Estimates for ideal, clean interfaces

- I-42m V3S(110) on F-43m CdTe(110): ML-estimated r2SCAN+rVV10 (remark: this method failed a lab check: work of separation) work of interfacial separation 1.09 J/m2
- B2 NdZn(100) on rhombohedral NaN3(01-12): ML-estimated r2SCAN+rVV10 (remark: this method failed a lab check: work of separation) work of interfacial separation 1.04 J/m2
- hexagonal Zr5Al3C(10-10) on tetragonal TiAl3(001): ML-estimated r2SCAN+rVV10 work of interfacial separation 3.37 J/m2
- cubic AuZn(100) on trigonal BaMg2As2(10-11): ML-estimated r2SCAN+rVV10 (remark: this method failed a lab check: work of separation) work of interfacial separation 1.09 J/m2
- body-centered cubic V(100) on tetragonal Mo2N(001): ML-estimated r2SCAN+rVV10 work of interfacial separation 6.16 J/m2
- cubic LuMg(110) on cubic K2Pt(111): ML-estimated r2SCAN+rVV10 (remark: this method failed a lab check: work of separation) work of interfacial separation 1.69 J/m2
- tetragonal NbRu(111) on chalcopyrite MgGeAs2(001): ML-estimated r2SCAN+rVV10 (remark: this method failed a lab check: work of separation) work of interfacial separation 3.32 J/m2
- cubic Rb2S(110) on orthorhombic CaSnO3(001): ML-estimated r2SCAN+rVV10 work of interfacial separation 0.91 J/m2
- orthorhombic NaAlF4(010) on rhombohedral LaAlO3(01-12): ML-estimated r2SCAN+rVV10 work of interfacial separation 0.88 J/m2
- cubic Ge(100) on hexagonal PrBr3(10-11): ML-estimated r2SCAN+rVV10 work of interfacial separation 0.44 J/m2
- tetragonal Bi2O2Te(101) on cubic ZnS(111)B: ML-estimated r2SCAN+rVV10 work of interfacial separation 0.94 J/m2
- perovskite Ti3AlN(111) on hexagonal Si3N4(10-10): ML-estimated r2SCAN+rVV10 (remark: this method failed a lab check: work of separation) work of interfacial separation 3.53 J/m2
- Ca(111) bonded to MoB(112): ML-estimated r2SCAN+rVV10 (remark: this method has passed no lab check, and failed one on pairs that react) work of separation (WoS) 2.74 J/m2
- face-centered cubic Ni(111) on rhombohedral PdCoO2(01-12): ML-estimated r2SCAN+rVV10 work of interfacial separation 2.65 J/m2
- cubic perovskite KMgH3(110) on orthorhombic Na3AgO2(110): ML-estimated r2SCAN+rVV10 work of interfacial separation 0.74 J/m2
- face-centered cubic Ag(110) on orthorhombic Sr3GeO(100): ML-estimated r2SCAN+rVV10 (remark: this method failed a lab check: work of separation) work of interfacial separation 1.46 J/m2
- hexagonal Zn(10-10) on cubic Ir(110): ML-estimated r2SCAN+rVV10 work of interfacial separation 4.15 J/m2
- tetragonal CuGaTe2(110) on orthorhombic In4Se3(010): ML-estimated r2SCAN+rVV10 work of interfacial separation 0.4 J/m2
- orthorhombic Nb3B4(101) on cubic VN(100): ML-estimated r2SCAN+rVV10 work of interfacial separation 2.67 J/m2
- tetragonal BaO2(110) on tetragonal AgGaSe2(110): ML-estimated r2SCAN+rVV10 work of interfacial separation 0.39 J/m2
- P4/mmm CoPt(001) on Im-3m Nb(110): ML-estimated r2SCAN+rVV10 work of interfacial separation 5.48 J/m2
- CsCl-type HoRh(110) on tetragonal TaAs(103): ML-estimated r2SCAN+rVV10 work of interfacial separation 2.59 J/m2
- C2221 Y3TaO7(110) on R-3 YI3(0001): ML-estimated r2SCAN+rVV10 work of interfacial separation 0.33 J/m2
- monoclinic ScAl3N4(010) [wurtzite (11-20)] on orthorhombic Si2N2O(100): ML-estimated r2SCAN+rVV10 work of interfacial separation 3.48 J/m2